Machine-learning estimates for known or invented materials (not first-principles results).

* melt-quenched amorphous silicon magnesium oxynitride (Si0.68Mg0.32O0.985N0.463): ML-r2SCAN (remark: a learned potential made the glass) ΔE_form -2.26 eV per atom
* melt-quenched amorphous Al0.48Si0.47Mg0.05Ox: ML-r2SCAN (remark: a learned potential made the glass) ΔE_form -3.00 eV per atom
* melt-quenched amorphous Ga–Se (5 at.% Ga and 95 at.% Se): ML-r²SCAN+D3 (remark: a learned potential made the glass) ΔE_form 0.02 eV per atom
* amorphous Si74Sc26 oxynitride with 27% N: ML-r2SCAN (remark: a learned potential made the glass) ΔE_form -2.53 eV per atom
* melt-quenched amorphous silicon magnesium scandium oxynitride (Si0.51Mg0.3Sc0.19O0.803N0.535): ML-r2SCAN (remark: a learned potential made the glass) ΔE_form -2.29 eV per atom
* melt-quenched amorphous yttrium silicon titanium oxynitride (Y0.47Si0.34Ti0.19O1.35N0.277): ML-r2SCAN (remark: a learned potential made the glass) ΔE_form -3.04 eV per atom
* amorphous Y59Si41 oxynitride with 17% N: ML-r2SCAN (remark: a learned potential made the glass) ΔE_form -3.11 eV per atom
* melt-quenched amorphous Sr0.62Al0.27Ta0.11Ox: ML-r2SCAN (remark: a learned potential made the glass) ΔE_form -3.12 eV per atom
* melt-quenched amorphous Si–Sb–S (29 at.% Si, 17 at.% Sb and 54 at.% S): ML-r²SCAN+D3 (remark: a learned potential made the glass) ΔE_form -0.45 eV per atom
* melt-quenched amorphous silicon yttrium aluminum oxynitride (Si0.61Y0.24Al0.15O0.94N0.576): ML-r2SCAN (remark: a learned potential made the glass) ΔE_form -2.39 eV per atom
* melt-quenched amorphous silicon yttrium lanthanum oxynitride (Si0.61Y0.25La0.14O1.404N0.267): ML-r2SCAN (remark: a learned potential made the glass) ΔE_form -2.94 eV per atom
* melt-quenched amorphous Y0.47Sc0.28Ta0.21Sr0.04Ox: ML-r2SCAN (remark: a learned potential made the glass) ΔE_form -3.42 eV per atom